{"formula": "Im-3m Li(100) on Pbca ZnAs(100)", "xc": "ML-r2SCAN+rVV10", "remark": "this method failed a lab check", "W_sep [J/m²]": 1.73}
{"formula": "InAlN2", "sg": "I-42d", "case": "(110) surface, from the bulk band edges", "xc": "ML-HSE06", "ionization potential [eV]": 6.25}
{"formula": "amorphous Nb56Al28Si16 oxide", "xc": "ML-r2SCAN+rVV10", "remark": "a learned potential made the glass", "elastic modulus [GPa]": 76}
{"formula": "P63/mmc Ti(10-11) on Pmn21 Cu2CdGeS4(010)", "xc": "ML-r2SCAN+rVV10", "remark": "this method failed a lab check", "W_sep [J/m²]": 3.28}
{"formula": "orthorhombic CaGa4Ru(011)", "sg": "Cmmm", "xc": "ML-r2SCAN", "γ_surf [J/m²]": 1.07}
{"formula": "rhombohedral Sr5Ga2I2Br14", "sg": "R-3", "xc": "ML-r2SCAN+rVV10", "hole effective mass [m_e]": 4.2}
{"formula": "Rb2KCo2F7", "sg": "Imm2", "xc": "ML-r2SCAN+U", "hole effective mass [m_e]": 30.2}
{"formula": "a-Y–In–Si–Se (35 at.% Y, 6 at.% In, 16 at.% Si and 43 at.% Se)", "xc": "ML-r2SCAN+rVV10", "remark": "a learned potential made the glass", "material density [g/cm3]": 4.91}
{"formula": "Sc2Rh3Ge", "sg": "R-3m", "xc": "ML-r2SCAN", "bulk modulus B_0 [GPa]": 172}
{"formula": "amorphous As73Mg27 oxynitride with 9% N", "xc": "an ML model of a learned potential", "mass density ρ_m [g/cm3]": 3.68}
{"formula": "Ir(111) on N-ended Ti3AlN(001) (antiperovskite structure)", "xc": "ML-r2SCAN+rVV10", "remark": "this method failed a lab check", "W_sep [J/m²]": 4.45}
{"formula": "thorium monotelluride (110) (Pm-3m) on magnesium sulfide (100) (Fm-3m)", "xc": "ML-r2SCAN+rVV10", "remark": "this method failed a lab check", "W_sep [J/m²]": 0.72}